Rough figures, taken from calculations and perturbed at random

The Mg-Y pair (Mg(Hf)–Y(Hf)) in ordered Hf₀.₅Zr₀.₅O₂ (Pc, #7) (alloy in an ordered configuration) was studied in approximate HSE06 hybrid DFT (remark: Mg_Hf–Y_Hf can rearrange into a lower defect; the host may rearrange around Mg_Hf(0)), where its E_bind (energy released on pairing) for neutral defects equals 0.95 eV.
Within approximate HSE06 hybrid DFT, Nb on Zr's site next to interstitial H in monoclinic ZrO2 (P21/c) is found to have an E_bind (energy released on pairing) for neutral defects of 1.49 eV.
Within approximate HSE06 hybrid DFT, the Ca-H pair (Ca(Ga)–Hᵢ) in wurtzite GaN is found to have an E_bind (energy released on pairing) for (Ca(Ga)-Hᵢ)[0] formed from Ca(Ga)[−] + Hᵢ[+] of 1.41 eV.
Within approximate HSE06 hybrid DFT, the P-P pair (P(Te)–P(Te)) in ZnTe (F4̄3m, #216) is found to have an E(0/+) - E_VBM of 0.07 eV.
The Ba-C pair (Ba(Hf)–C(O)) in monoclinic HfO₂ (P2₁/c, #14) was studied in approximate HSE06 hybrid DFT (remark: the host may rearrange around Ba_Hf(0)), where its E_bind (energy released on pairing) for neutral defects equals 5.21 eV.
The Sn-Te pair (Sn(Ga)–Te(As)) in zinc-blende GaAs (F4̄3m, #216) was studied in approximate HSE06 hybrid DFT, where its E_bind (energy released on pairing) for neutral defects equals -0.65 eV.
Znᵢ diffusion in bulk 2H-WSe₂ (neutral charge state) was studied in approximate HSE06 hybrid DFT, where its 2D migration barrier in the (0 0 1) plane equals 1.51 eV.
Within approximate HSE06 hybrid DFT, the Mg-Na pair (Mg(Cu)–Na(Cu)) in cuprite Cu₂O (remark: the host may rearrange around Mg_Cu–Na_Cu(-1)) is found to have an E_CBM - E(−/+) of 0.42 eV.
Li on Zn's site next to Li on Zn's site in wurtzite ZnO (P63mc) was studied in approximate HSE06 hybrid DFT (remark: Li_Zn probably holds its hole too weakly here), where its E_bind (energy released on pairing) for n-type limit, EF = Ec equals -0.41 eV.
Zr at the Al position (Zr(Al)) in α-Al₂O₃ was studied in approximate HSE06 hybrid DFT, where its acceptor ionization energy (−/0) equals 7.51 eV.
Within approximate HSE06 hybrid DFT, the C-P pair (C(Si)–P(Si)) in quartz (SiO₂) (P3₂21, #154) (remark: the host may rearrange around C_Si–P_Si(-1); some electrons of C_Si(-2) may be the host's own; the host may rearrange around C_Si(-2)) is found to have an E_bind (energy released on pairing) for n-type limit, EF = Ec of 1.18 eV.
The Ge-O pair (Ge(Ga)–Oᵢ) in β-Ga₂O₃ (C2/m, #12) was studied in approximate HSE06 hybrid DFT, where its E_CBM - E(−/+) equals 1.78 eV.
Within approximate HSE06 hybrid DFT, the Al-Hf pair (Al(Y)–Hf(Y)) in cubic Y₂O₃ is found to have an E_bind (energy released on pairing) for n-type limit, EF = Ec of 0.29 eV.
Clᵢ diffusion in bulk 2H-MoS₂ (1+ charge state) was studied in approximate r2SCAN meta-GGA, where its 2D migration barrier in the (0 0 1) plane equals 0.1 eV.
Within approximate HSE06 hybrid DFT, the N-C pair (N(C)–Cᵢ) in C (Fd3̄m, #227) is found to have an E_bind (energy released on pairing) for (N(C)-Cᵢ)[0] formed from N(C)[0] + Cᵢ[0] of 6.02 eV.
Within approximate r2SCAN meta-GGA, Sn migration by the interstitial mechanism in HfSiO4 (I41/amd) (zircon-type, charge +4) is found to have a [0 0 1] migration barrier of 1.19 eV.
The Sn-Sn pair (Sn(Ge)–Sn(Ge)) in zinc-blende Si₀.₅Ge₀.₅ (F4̄3m, #216) (alloy in an ordered configuration) was studied in approximate HSE06 hybrid DFT (remark: Sn_Ge–Sn_Ge(0) can rearrange into a lower defect; Sn_Ge(0) can rearrange into a lower defect), where its E_bind (energy released on pairing) for neutral defects equals 0.21 eV.
The Cd-vacancy pair (Cd(In)–V(In)) in zinc-blende InP was studied in approximate HSE06 hybrid DFT (remark: Cd_In–v_In(0) can rearrange into a lower defect; the host may rearrange around Cd_In–v_In(0); Cd_In–v_In can rearrange into a lower defect; v_In(0) can rearrange into a lower defect; the host may rearrange around v_In(0); v_In can rearrange into a lower defect), where its E_bind (energy released on pairing) for neutral defects equals 2.08 eV.
Interstitial H in zinc-blende GaP (F-43m) was studied in approximate HSE06 hybrid DFT, where its E(−/+) - E_VBM equals 1.25 eV.
A vacancy of O next to a vacancy of O in rutile TiO2 (P42/mnm) was studied in approximate HSE06 hybrid DFT (remark: sensitive to the host's soft mode), where its E_bind (energy released on pairing) for (V(O)-V(O))[0] formed from V(O)[0] + V(O)[0] equals -0.32 eV.
Interstitial H next to interstitial H in beta-Si3N4 (P63/m) was studied in approximate HSE06 hybrid DFT, where its E_bind (energy released on pairing) for (Hᵢ-Hᵢ)[0] formed from Hᵢ[−] + Hᵢ[+] equals 3.03 eV.
Within approximate HSE06 hybrid DFT, Mg on Al's site next to interstitial H in rhombohedral LaAlO3 (R-3c) is found to have an E_bind (energy released on pairing) for p-type limit, EF = Ev of 0.29 eV.
Within approximate HSE06 hybrid DFT, Ga on Al's site next to Li on Al's site in wurtzite AlN (P63mc) is found to have an E(0/+) - E_VBM of 0.46 eV.
The Si-vacancy pair (Si(La)–V(O)) in A-type La₂O₃ was studied in approximate HSE06 hybrid DFT (remark: the host may rearrange around Si_La–v_O(-3)), where its E(3−/2−) - E_VBM equals 4.55 eV.